Output of a DFT surrogate for known or invented materials (not simulated directly).

[ML-HSE06+SOC] MgSTe (Te fraction 0.8125)–Hg₀.₃₁₂₅Zn₀.₅₆₂₅Cd₀.₁₂₅Te heterointerface, (001) orientation, at the in-plane lattice constant of CdTe (remark: this method failed a lab check): ΔEc (Hg₀.₃₁₂₅Zn₀.₅₆₂₅Cd₀.₁₂₅Te relative to MgS₀.₁₈₇₅Te₀.₈₁₂₅) = -0.97 eV
[ML-DFT-r2SCAN] diamond (001)/BeCo interface: interfacial energy γ = 3.54 J m⁻²
[ML-DFT-r2SCAN] monoclinic Ca₅Nb₂O₁₁(100) slab [C2/c, monoclinic], from the bulk band edges: VBM depth below vacuum = 4.20 eV
[ML-DFT-r2SCAN] tetragonal vanadium cobalt arsenide V₄Co₅As₅ [I-4, tetragonal]: formation energy from the elements = -0.43 eV per atom
[ML-DFT-r2SCAN] tetragonal magnesium titanium tin oxide Mg₇Ti₈SnO₂₄ [I-4m2, tetragonal]: electronic contribution to the dielectric constant from r2SCAN = 4.90
[ML-DFT-r2SCAN] monoclinic intermetallic SrCdGa [C2/m, monoclinic]: electron-phonon resistivity at 300 K = 37.8 μΩ·cm
[ML-DFT-r2SCAN] Ca3Zn5 [Cmcm], (010) surface: work function φ = 2.77 eV
[ML-r2SCAN+rVV10] orthorhombic magnesium antimonide MgSb₂(100) slab [Pna2₁, orthorhombic]: VBM depth below vacuum = 4.71 eV
[ML-r2SCAN+rVV10] trigonal La₂O₃ (0001) on FeCo (110) (remark: this method failed a lab check): separation work = 1.73 J m⁻²
[ML-r2SCAN+rVV10] PtSe₂ monolayer/Al (111): unrelaxed work of separation W_sep = 0.68 J m⁻²
[ML-r2SCANh] PtCrGeO6 [P42nm]: low-frequency dielectric constant = 19.0
[ML-r2SCAN with HSE06's shift] Nb₀.₄Al₀.₃₈Si₀.₁₆Y₀.₀₆O₁.₉₈ glass (remark: a learned potential made the glass; this method failed a lab check): predicted Tauc gap = 4.48 eV